Surrogate-model predictions

According to estimated r2SCAN+rVV10, Fm-3m LaTe(100) on a Pm-3m ScAl3(100) substrate has a work of separation per unit area of 1.26 J/m2.

At the estimated r2SCAN+rVV10 level, I4/mcm W5Si3(101) on Pm-3m VIr3(111) shows a work of separation per unit area of 5.1 J/m2.

According to estimated r2SCAN+rVV10, C2/m CoGe(100) on a P2_13 CoSi(110) substrate has a work of separation per unit area of 3.25 J/m2.

According to estimated r2SCAN+rVV10, Pmmn TaNi3(001) on a Fddd SrN6(113) substrate (remark: this method failed a lab check: work of separation) has a work of separation per unit area of 0.92 J/m2.

At the estimated r2SCAN+rVV10 level, Pbca PdSe2(001) on P4/nmm BiOI(001) shows a work of separation per unit area of 0.32 J/m2.

According to estimated r2SCAN+rVV10, P-31m Ta2N(10-10) on a R-3c Al2O3(01-12) substrate (remark: this method failed a lab check: work of separation) has a work of separation per unit area of 2.8 J/m2.

At the estimated r2SCAN+rVV10 level, R-3 BiI3(0001) on a P-3m1 SrMg2N2(0001) substrate shows a work of separation per unit area of 0.38 J/m2.

According to estimated r2SCAN+rVV10, Pm-3m Sc3InN(111) on a Fm-3m Mg2Sn(111) substrate (remark: this method failed a lab check: work of separation) has a work of separation per unit area of 1.33 J/m2.

According to estimated r2SCAN+rVV10, P6/mmm NbB2(10-11) on a P6_222 TaGe2(10-11) substrate has a work of separation per unit area of 2.25 J/m2.

According to estimated r2SCAN+rVV10, Pm-3m RuAl(100) on P4/mmm TaRu(110) has a work of separation per unit area of 6.2 J/m2.

According to estimated r2SCAN+rVV10, P63/mcm Ti5Si3(0001) on P-3m1 Er2O2Se(0001) (remark: this method failed a lab check: work of separation) has a work of separation per unit area of 2 J/m2.

According to estimated r2SCAN+rVV10, C2/m TaTe2(20-1) on R-3m TlBiS2(10-14) (remark: this method failed a lab check: work of separation) has a work of separation per unit area of 0.39 J/m2.

According to estimated r2SCAN+rVV10, Fm-3m NdS(100) on a Fm-3m Co2MnGa(110) substrate has a work of separation per unit area of 1.88 J/m2.

At the estimated r2SCAN+rVV10 level, CuPd(110)/Mo-terminated Mo3Si(110) (A15 type) (remark: this method has passed no lab check, and failed one on pairs that react) shows an interface separation energy of 4.14 J/m2.

According to estimated r2SCAN+rVV10, P-31c Ti6O(10-10) on P6422 TaSi2(10-11) has a work of separation per unit area of 4.73 J/m2.

At the estimated r2SCAN+rVV10 level, F-43m NiMnSb(111) on a P-3m1 Zr5Te6(11-20) substrate shows a work of separation per unit area of 1.93 J/m2.